Provenance: each value below was estimated by a machine-learned model emulating the named method, and none was calculated or measured. Some random noise has been added.

This section concerns RuAl(110) on WC-ended W2C(110) (ζ-Fe2N structure) with C at a dose of 1.1e15 cm^-2 between them (remark: this method has passed no lab check, and failed one on pairs that react), whose relaxed work of separation in ML-predicted r2SCAN+rVV10 is 3.7 J/m².
Within ML-predicted r2SCAN, the work of adhesion (energy per area to part the interface into relaxed surfaces, leaving the impurity where the energy is lower) for a layer of Tl(0001) on a substrate of TaN-ended Ta2N(11-21) (ε-Fe2N structure) with N at an areal density of 4.9 nm^-2 sandwiched between them (remark: not checked against measurements) comes to 0.2 J/m².
For the separation energy per unit area (after relaxation, impurity kept on the side that minimizes the energy) for the interface between Au(111) and scheelite-type BaWO4(001) containing S at 10.6 atoms per nm² (remark: not checked against measurements), the ML-predicted r2SCAN value is 0.2 J/m2.
For the interfacial work of separation (both surfaces relaxed, impurity retained by the one that binds it more strongly) of the Cu(111)/rock salt-type CaO(001) boundary decorated with 5.0e14 atoms/cm² of O (remark: this method failed a lab check: a work of adhesion's change between two substrates), ML-predicted r2SCAN+rVV10 yields about 1.12 J/m².
This section concerns Pt(111) deposited over 3.1e14 atoms/cm² of B on CuAl2-type Ni2B(101) (remark: not checked against measurements), whose relaxed work of adhesion in ML-predicted r2SCAN is 3.44 J/m2.
In ML-predicted r2SCAN+rVV10, the impurity-modified work of separation associated with a film of Ag(001) on Si-ended A15-type V3Si(111) with O impurities at 1.1e15 cm⁻² at the interface (remark: this method has passed no lab check, and failed one on pairs that react) is about 1.0 J/m².
ML-predicted r2SCAN+rVV10 puts the relaxed separation work for a film of Ni(001) on spinel-type MgGa2O4(001) with 13.0 atoms/nm² of F at the interface (remark: this method failed a lab check: a work of adhesion's change between two substrates) at 0.4 J/m².
When CuAu(101) on Ru-ended caesium chloride-type RuSi(111) with 2.9e14 Ti atoms per square centimetre trapped beneath the film (remark: not checked against measurements) is treated with ML-predicted r2SCAN, the work of separation (relaxed, with the impurity staying on whichever surface gives the lower energy) is 2.54 J/m².
With exchange and correlation described by ML-predicted r2SCAN, the relaxed separation work (lower of the values for leaving the impurity on the film or on the substrate) for an interface holding a sheet density of 6.6e14 O atoms per cm² between W(110) and fluorite-type CaF2(111) (remark: not checked against measurements) is 0.4 J/m2.
With the ML-predicted r2SCAN+rVV10 functional, the film-substrate work of separation (including relaxation, with the impurity remaining on the surface where it is more stable) for the Ag(111)-on-IrO2(110) (rutile structure) interface carrying an amount of O equivalent to 1/4 ML (remark: this method has passed no lab check, and failed one on pairs that react) works out to about 2.02 J/m².
Within ML-predicted r2SCAN, the relaxed work of separation (impurity left on the energetically preferred surface) for the Nb(110)/tetragonal zirconia-type HfO2(101) stack with 13.4 atoms/nm² of Cl between the layers (remark: not checked against measurements) comes to 0.1 J/m2.
For the interfacial work of separation (both surfaces relaxed, impurity retained by the one that binds it more strongly) for an overlayer of Ni(001) on zinc blende-type SiC(110) with 4.7e14 atoms/cm² of Mg at the buried interface (remark: not checked against measurements), the ML-predicted r2SCAN value is 2.8 J/m2.
For an overlayer of Rh(001) on lithium niobate-type LiNbO3(11-20) with 3.7 S atoms per square nanometre at the buried interface (remark: this method failed a lab check: a work of adhesion's change between two substrates), the ML-predicted r2SCAN+rVV10 relaxed adhesion energy (work per area to split the interface, minimized over which surface keeps the impurity) is 0.5 J/m2.
In ML-predicted r2SCAN+rVV10, the relaxed work of separation (cost per unit area of detaching the film, with the impurity on the more favourable face) associated with the Pt(001)/berlinite-type GaPO4(01-12) interface with 6.0e14 S atoms per square centimetre (remark: this method failed a lab check: a work of adhesion's change between two substrates) is 0.36 J/m².
With exchange and correlation described by ML-predicted r2SCAN+rVV10, the relaxed work of separation (cost per unit area of detaching the film, with the impurity on the more favourable face) for the Ca(001)/WC-ended W2C(110) (ζ-Fe2N structure) interface after the addition of 3.3 S atoms per square nanometre (remark: this method has passed no lab check, and failed one on pairs that react) is 2.6 J/m2.
Q: What is the ML-predicted r2SCAN impurity-modified work of separation for the Ta(110)/Ti-ended Ti2AlN(0001) (211 MAX structure) interface with S at a coverage of 0.90 ML (remark: not checked against measurements)? A: 2.3 J/m2.
